Surrogate-model predictions

## TiO$_{2}$ (100) (P4$_{2}$/mnm)/ScPO$_{4}$ (110)
ML-r2SCAN+rVV10 results
ideal work of separation: 1.4 J m-2